Machine-learning estimates, not calculations

formula  space group  case  functional  result
wurtzite ZnO  -  Re on Zn's site next to interstitial Fe  ML-HSE06  energy gain upon Re_Zn(+1) + Fe_i(+1) → Re_Zn–Fe_i(+2) -0.14 eV
bixbyite Sc2O3  -  Ba on Sc's site next to Ge on Sc's site  ML-estimated HSE06  stabilization energy of the pair in Ba_Sc(0) + Ge_Sc(+1) → Ba_Sc–Ge_Sc(+1) 0.84 eV
α-quartz SiO2  -  Li_Si-Nb_Si pair  surrogate HSE06  energy lowering upon pairing, Li_Si(-3) + Nb_Si(+1) → Li_Si–Nb_Si(-2) 3.57 eV
monoclinic HfO2  -  Fe occupying one Hf site adjacent to Mg substituting for Hf  ML-estimated HSE06  energy lowering upon pairing, Fe_Hf(-2) + Mg_Hf(-2) → Fe_Hf–Mg_Hf(-4) -0.73 eV
bixbyite In2O3  -  complex of Ti occupying one In site and an interstitial N atom at nearest-neighbour separation  ML-HSE06  charge-conserving binding energy for Ti_In(+1) + N_i(-1) → Ti_In–N_i(0) 1.1 eV
zinc-blende SiC  -  N atom occupying a Si site paired with an extra, interstitial O atom  ML-predicted HSE06  complex binding energy for total charge +1 1.1 eV
InGaZnO4  P2/m  complex of Ti at a site normally held by Ga and Al on the Zn sublattice at nearest-neighbour separation, an ordered alloy  ML-estimated HSE06  binding energy with pair and constituents neutral -0.28 eV
bulk hexagonal BN  -  nearest-neighbor pair of Ga on the N site and an Al atom occupying a B site  ML-estimated HSE06  reaction energy gain for Al_B(0) + Ga_N(+2) → Al_B–Ga_N(+2) 2.16 eV
α-GaN  -  C_N-Te_N pair  ML-HSE06  energy released by the reaction C_N(-1) + Te_N(+1) → C_N–Te_N(0) 0.63 eV
cubic Y2O3  Ia-3  Be on Y's site next to interstitial O  estimated HSE06  binding energy for Be_Y(0) + O_i(0) → Be_Y–O_i(0) 0.99 eV
antiferrodistortive SrTiO3  -  nearest-neighbor pair of rhenium at a strontium site and lithium in place of one titanium atom  ML-HSE06  binding energy (attraction positive) for Li_Ti(-1) + Re_Sr(+4) → Li_Ti–Re_Sr(+3) 0.51 eV
diamond cubic Si  Fd-3m  Cl at an interstitial site in the first coordination shell of interstitial O  surrogate HSE06  binding energy for all-neutral constituents 0.65 eV
β-Si3N4  -  nearest-neighbor pair of a vacant silicon site and the nitrogen vacancy  ML-estimated HSE06  charge-conserving binding energy for v_N(+1) + v_Si(0) → v_N–v_Si(+1) 3.35 eV
wurtzite AlN  P63mc  Br occupying one N site adjacent to one O atom in place of a host N atom  ML-HSE06  binding energy with the Fermi level at the valence band's top -0.89 eV
zinc-blende InP  -  nearest-neighbor pair of substitutional P on the In sublattice and As on the In site  estimated HSE06  binding energy of the complex formed via As_In(0) + P_In(+2) → As_In–P_In(+2) 0.53 eV
Hf0.5Zr0.5O2 in hafnia's polar orthorhombic form, with Hf and Zr in alternate (001) planes  -  substitutional Ca on the Hf sublattice paired with a Mn interstitial  surrogate HSE06  energy released by the reaction Ca_Hf(-2) + Mn_i(0) → Ca_Hf–Mn_i(-2) 0.3 eV
zinc-blende AlAs  -  complex of scandium in place of one aluminum atom and interstitial fluorine  ML-estimated HSE06  fixed-charge binding energy (q = -1) 0.39 eV
beta-Ga2O3  -  interstitial F next to a single In atom replacing Ga  estimated HSE06  pair binding energy at total charge 0 0.13 eV
bulk 2H-MoS2  -  complex of a sulfur vacancy and interstitial copper  estimated HSE06  complex binding energy for total charge +1 0.87 eV
zircon-type HfSiO4  -  Zn on Si's site next to interstitial H  ML-estimated HSE06  pair binding energy for a Fermi level at the conduction band's bottom -0.63 eV
rutile (TiO2)  -  Si substituting for Ti directly beside one Be atom in place of a host Ti atom  ML-predicted HSE06  binding energy of the pair in charge state -2 0.15 eV
A-La2O3  -  C on the O site next to Sc at a La site  ML-HSE06  binding energy (positive if they attract) (C_O(0) + Sc_La(0) → C_O–Sc_La(0)) 0.71 eV
α-Al2O3  -  complex of lanthanum replacing an aluminum atom and interstitial iron  estimated HSE06  binding energy (positive if they attract) (Fermi level at mid-gap) 0.26 eV
m-zirconium(IV) oxide  -  Mg-for-Zr substitution complexed with an interstitial vanadium atom  surrogate HSE06 hybrid DFT  association energy (Mg_Zr (q = -2) + vanadium_i (q = +2) -> (Mg_Zr-vanadium_i) (q = 0), energy released on pairing) 1.63 eV